Estimates, from a fitted model

# ML-estimated index n; ML-estimated formation energy [eV per atom]
Ba2WSe3F4, 2.23, -2.56
Be2CO4, 1.57, -2.44
Cu3IO8S2Sc, 1.97, -1.57
Ag2Zn4Se4O13, 1.89, -1.16
PtMg3O4F2, 1.86, -2.54
Cs3Ni2AgBr8, 1.89, -1.27
Zn2K2S3F12 [P213], 1.43, -2.29
Ag3TaS4, 2.26, -0.54